PMnO3; ML-estimated static dielectric constant; 9.0

Furthermore, Ta4Ti3VFe3O23 exhibits an ML-estimated static dielectric constant of 31.5.